Formula, Method, Remark, Electron Schottky barrier [eV]
"MgB₂ on a Si(111) substrate, with O segregated at the interface", ML-r2SCAN with HSE06 band edges, this method failed a lab check, 0.49
TaCr₂ on an InAlP₂(001) substrate, ML-r2SCAN with HSE06 band edges, this method failed a lab check, 1.06
AuGa2 on β-Ga2O3(100), ML-r2SCAN with HSE06 band edges, this method failed a lab check, 0.44
NbB on GaP(001), ML-r2SCAN with HSE06 band edges, this method failed a lab check, 1.14